Estimates from a network trained on simulations for possibly hypothetical materials

Formula  Symmetry  System  Theory  Result
Ni2PrSn2  P-3m1  (0001)-oriented surface  ML-RPBE  Ead of N using RPBE 0.4 eV
Ag2CdSiS4  C222_1  (001)-oriented surface  ML-BEEF-vdW, on RPBE's structures  energy of adsorption Ead of hydrogen at the BEEF-vdW level 1.5 eV
Mo3Si  Pm-3n  (100) surface  ML-RPBE  Ead of Cl using RPBE -1.7 eV
Ni9Ga2As  P4/mmm  (110)-oriented surface  ML-RPBE  Ead of O using RPBE 0.1 eV
Rb2V2Hg  R-3m  (0001)-oriented surface  ML-DFT-r2SCAN  r2SCAN-calculated fluorine adsorption energy ΔE_F -2.0 eV
ZrN  P6_3/mmc  (10-10)-oriented surface  ML-DFT-r2SCAN  r2SCAN Ead(OH) -2.6 eV
Ta6Ru7W12  Cm  (010) surface  ML-DFT-r2SCAN  r2SCAN-calculated sulfur adsorption energy ΔE_S -3.3 eV
Ni4Sn3Si  P2_1/m  (012)-oriented surface  ML-RPBE  Ead of H using RPBE -0.4 eV
Mn2CoO4  Fd-3m  (311) surface  ML-RPBE  ΔE_CO* (RPBE) -0.7 eV
InSeS  P2_1/c  (11-1)-oriented surface  ML-DFT-r2SCAN  r2SCAN-calculated hydrogen adsorption energy ΔE_H 0.2 eV
Ga3PSe3  Cmc2_1  (112)-oriented surface  ML-DFT-r2SCAN  r2SCAN Ead(CO) -0.5 eV
ZrV4O  C2/c  (100)-oriented surface  ML-BEEF-vdW, on RPBE's structures  E_ads of OH (BEEF-vdW) -2.2 eV
BiNiTeO6  P-31c  (10-12)-oriented surface  ML-DFT-r2SCAN  r2SCAN Ead(NH3) -1.3 eV
Fe7CoF  P-3m1  (0001)-oriented surface  an ML model of the study of adsorption in HSE06 (starting from r²SCAN+rVV10's structures)  energy of carbon adsorption with the Heyd–Scuseria–Ernzerhof (HSE06) functional 2.9 eV
Zr2CuRu3Rh2B2  P2/m  (110)-oriented surface  ML-DFT-r2SCAN  r2SCAN-calculated hydrogen adsorption energy ΔE_H -1.0 eV
Sc6WSb2  P-62m  (11-21)-oriented surface  ML-RPBE  ΔE_CO* (RPBE) -2.7 eV
CaNi2Sb2  I4/mmm  (103) surface  ML-BEEF-vdW, on RPBE's structures  energy of adsorption Ead of sulfur at the BEEF-vdW level -1.1 eV
Mn5Rh4Au4Sn  P4/nmm  (001)-oriented surface  ML-DFT-r2SCAN  r2SCAN-calculated oxygen adsorption energy ΔE_O 2.1 eV
Al10FeReSi2  P3  (0001)-oriented surface  ML-DFT-r2SCAN  r2SCAN-calculated hydrogen adsorption energy ΔE_H -0.4 eV
Hf3Pt2Al3  P6_3/mcm  (0001)-oriented surface  an ML model of the study of adsorption in HSE06+D4 (starting from r²SCAN's structures)  energy of adsorption of nitrogen from D4-corrected HSE06 -2.7 eV
W2AuP3  P-6m2  (0001)-oriented surface  an ML model of the study of adsorption in HSE06+D4 (starting from r²SCAN's structures)  COOH adsorption energy (HSE06+D4) -1.2 eV
NbSi3  I4/mmm  (112)-oriented surface  ML-RPBE  Ead of H using RPBE -0.2 eV
La8IrAl2  C2/m  (001)-oriented surface  ML-RPBE  Ead of N using RPBE -2.1 eV
Ba4InBi4  P-43n  (210)-oriented surface  ML-RPBE  Ead of N using RPBE 1.0 eV